{"formula": "Ba₃Cu₆Sn₄Te₁₅", "sg": "Fm3̄m, #225", "xc": "ML-r2SCAN+rVV10", "V/N [A^3/atom]": 32.0}
{"formula": "Nb₂W₂O₁₁", "sg": "P1̄, #2", "xc": "ML-r2SCAN+U", "V/N [A^3/atom]": 13.7}
{"formula": "Co2AmO6", "sg": "P-3m1", "xc": "ML-DFT (r2SCAN)", "V/N [A^3/atom]": 10.6}
{"formula": "uranium(V) oxide", "sg": "Pba2, #32", "xc": "ML-r2SCAN+U", "V/N [A^3/atom]": 15.2}
{"formula": "HgPt₂Zn₃", "sg": "P3̄m1, #164", "xc": "ML-DFT (r2SCAN)", "V/N [A^3/atom]": 16.2}
{"formula": "Cu2Au2Ga", "sg": "P4/mbm", "xc": "ML-DFT (r2SCAN)", "V/N [A^3/atom]": 15.0}
{"formula": "ZrFe8Cu3", "sg": "P3m1", "xc": "ML-DFT (r2SCAN)", "V/N [A^3/atom]": 12.9}
{"formula": "SnSi", "sg": "R3̄m, #166", "xc": "ML-DFT (r2SCAN)", "V/N [A^3/atom]": 27.2}
{"formula": "C4H10CaTa2O10", "sg": "C2/c", "xc": "ML-r2SCAN+rVV10", "V/N [A^3/atom]": 10.09}
{"formula": "NbTl₂Mn₂", "sg": "P3̄m1, #164", "xc": "ML-DFT (PBEsol)", "V/N [A^3/atom]": 18.7}
{"formula": "HfSn", "sg": "P2₁3, #198", "xc": "ML-DFT (PBEsol)", "V/N [A^3/atom]": 21.7}
{"formula": "Mg₁₀Zn₁₂GaO", "sg": "P6̄m2, #187", "xc": "ML-DFT (r2SCAN)", "V/N [A^3/atom]": 16.0}
{"formula": "LiBaBiS₃", "sg": "Pnma, #62", "xc": "ML-DFT (r2SCAN)", "V/N [A^3/atom]": 24.9}
{"formula": "La2MnHfO6", "sg": "P21/c", "xc": "ML-r2SCAN+U", "V/N [A^3/atom]": 13.6}
{"formula": "Na₄Y₂NpMn₃F₂₀", "sg": "Imma, #74", "xc": "ML-hybrid DFT (HSE06)", "V/N [A^3/atom]": 14.0}
{"formula": "Zn₂SnGeRh₂₈", "sg": "P4mm, #99", "xc": "ML-DFT (r2SCAN)", "V/N [A^3/atom]": 13.8}